This document contains no calculations or measurements, only machine-learned estimates of what each named method would give. Some random noise has been added.

If you need the work of separation after relaxation for Cu (111) on HfSiO4 (100) with Mn at a dose of 2.6e14 cm^-2 where the two meet (remark: not checked against measurements), estimated r2SCAN gives about 0.7 J m⁻².
The estimated r2SCAN data give the best-site segregation energy (interface minus semiconductor interior) for interstitial Cu at the interface that SiGe (110) forms with Hf5Ga3 (remark: an idealized interface) as about -1.3 eV.
Note on Al at an interstitial site at the interface of Si (111) with an overlayer of Mo3P (remark: an idealized interface): interface segregation energy (referenced to the dopant inside the semiconductor, negative if the best interface site attracts it) with estimated r2SCAN is -2.67 eV.
Estimated best-site segregation energy for a single Ru interstitial at the interface that Si (110) forms with NiSi2 (fluorite type) (remark: an idealized interface) (estimated r2SCAN): about -1.40 eV.
This section concerns the Bi (0001)/VC (001) interface with P at 0.83 monolayer coverage (remark: not checked against measurements), whose interfacial work of separation in estimated r2SCAN is 0.06 J m⁻².
The value we adopt for the estimated HSE06 association energy (neutral pair from neutral constituents, positive = bound) of a scandium-on-strontium substitution paired with an antimony-on-strontium substitution in tetragonal strontium titanate (I4/mcm) is 0.4 eV.
The pair dissociation energy (energy needed to split the neutral pair into isolated neutral defects) for the Au adatom taken up by an empty Te lattice site in 1L MoTe2, according to estimated HSE06, is about 2.3 eV.
Within the estimated HSE06 approximation, the binding energy for neutral pair from neutral constituents (energy released on pairing) for H on O's site next to Sb on O's site in hexagonal La2O3 (P-3m1) takes the value 0.3 eV.
With estimated r2SCAN, the bulk-to-interface transfer energy (dopant energy at the best interface site minus that in the semiconductor) for interstitial Ni at the interface that Si (001) forms with a-Tb2O3 (remark: an idealized interface; a learned potential made the glass) is 0.1 eV.
